{"formula": "Ga1 Ge2 Pd7", "sg": "I4/mmm", "xc": "ML-r2SCAN", "C44 [GPa]": 58.5}
{"formula": "Cs1 Ge1 S2 Se1 Tl1", "sg": "C2/m", "xc": "ML-r2SCAN+rVV10 shifted to the HSE06 gap", "predicted absorption onset relative to the band gap [eV]": 0.292}